1. rhombohedral Ag₂SnTeO₆ in R3̄, #148: ML-r2SCAN vibrational free energy (50 K) 58.7 meV/atom